Surrogate-model predictions

crystal & functional & remark & result \\
\hline
Ca(111) on VB(101) (CrB structure) & ML-r2SCAN+rVV10 & this method has passed no lab check, and failed one on pairs that react & separation work 2.4 J m⁻² \\
gold(111) on a NbPd$_{3}$(101) substrate & ML-r2SCAN+rVV10 & - & ideal work of separation (W$_{sep}$) 3.8 J m⁻² \\
Pm-3m NbRh3(110) on F-43m ZnSe(110) & ML-r2SCAN+rVV10 & this method failed a lab check: work of separation & ideal work of separation (W$_{sep}$) 2.7 J m⁻² \\
Ir$_{3}$Si$_{4}$(100) on a molybdenum trioxide (100) substrate & ML-r2SCAN+rVV10 & this method failed a lab check: work of separation & ideal work of separation (W$_{sep}$) 2 J m⁻² \\